# ML estimates for possibly hypothetical materials

Crystal & Space group & Case & Theory & Result \\
\hline
ZrVSi/CdTe(001) stack & - & - & ML-r²SCAN & interface energy 0.28 J/m² \\
Zn/ZnSe(110) stack & - & - & ML-r²SCAN & interface energy 0.67 J/m² \\
KOsBeH₇ & P1̄ & - & ML-r²SCAN & formation energy -0.24 eV per atom \\
Mg2Mn3O8 & R-3m & (0001) surface & ML-r²SCAN & ionization energy 5.14 eV \\